Machine-learning estimates for possibly hypothetical materials (not first-principles results):

At the ML-r2SCAN level, La2Rh3PdAl4 (space group P-4m2) shows a density of 7.0 g/cm³.
At the ML-r2SCAN+rVV10 level, C8H20N4P2S2 (space group No. 14) shows a density of 1.5 g/cm³.